Estimates, from a fitted model

# ML-estimated bulk modulus [GPa]; ML-estimated thermal conductivity k [W/(m K)]
Ba2GaSnN | 43.2, 1.22
Sc2Ru [Pmmn] | 99, 20.1
LiPr4CoRu4O16 | 152, 2.13
LiFe0.05Mn1.95O4 | 122, 4.20
PbAu4Se7 | 38.3, 0.77
K8Ta6S19 | 33.1, 1.16
CaCrO2 | 119, 4.95
EuCoSn3 | 63, 9.1
MgS2 [P6/mmm] | 68, 4.77
SmGaO3 | 185, 6.1
Sr3CoSe4 | 48.8, 1.62
Zn5TaB3O12 | 116, 2.56
Hf0.7Mo0.3 | 127, 13.5
Co3P | 196, 3.55
Be3Al1.87Cr0.13Si6O18 | 171, 8.7
Ni0.85Pt0.15 | 200, 113